Values estimated by a neural network for materials that may not exist:

compound & symmetry & functional & SOC-induced valence-band spin splitting [meV] \\
\hline
monoclinic Ni$_2$H$_8$IN$_5$O & #12 & ML-r²SCAN + spin-orbit coupling & 0.00 \\
monoclinic Bi$_5$MoNbPtO$_{15}$ & #5 & ML-r²SCAN + spin-orbit coupling & 13.19 \\
orthorhombic C$_{21}$Cl$_{17}$N & #36 & ML-r²SCAN + spin-orbit coupling & 0.02 \\
LaDy4GaMoO12 & P21 & ML-r²SCAN + spin-orbit coupling & 5.46 \\
monoclinic Tl$_3$ScAc$_2$S$_6$ & #12 & ML-r²SCAN + spin-orbit coupling & 0.00 \\
monoclinic Te$_2$S$_3$ & #5 & ML-r²SCAN + spin-orbit coupling & 58.33 \\
monoclinic BaGdSb$_2$HS$_6$ & #9 & ML-r²SCAN + spin-orbit coupling & 4.03 \\
tetragonal PbHgSe$_2$ & #122 & ML-r²SCAN + spin-orbit coupling & 52.55 \\
monoclinic ZnSBr$_2$ & #3 & ML-r²SCAN + spin-orbit coupling & 3.92 \\
Rb2Tl2O(OH)6 & Aea2 & ML-r²SCAN + spin-orbit coupling & 2.11 \\
rhombohedral TlSrTeBr & #160 & ML-r²SCAN + spin-orbit coupling & 49.05 \\
K6Y2NiAs4O14 & Cm & ML-r²SCAN + spin-orbit coupling & 0.02 \\